Surrogate-model predictions

Compound  Symmetry  System  Method  Result
monoclinic HfO2  -  Ag in interstitial configuration in the 0 charge state  ML-predicted r2SCAN  activation energy for migration 2.07 eV
CdTe  F-43m  Ru migration by the interstitial mechanism, zinc-blende, charge 0  estimated r2SCAN  energy barrier for diffusion (excluding formation) 0.75 eV
3C-SiC  -  Sn_Si bound to a nearest-neighbour Si vacancy, q = 0  ML-HSE06  activation energy for migration 5.48 eV
quartz-type GeO2  -  interstitial Fe carrying total charge +1  ML-r2SCAN  energy barrier for diffusion (excluding formation) 0.21 eV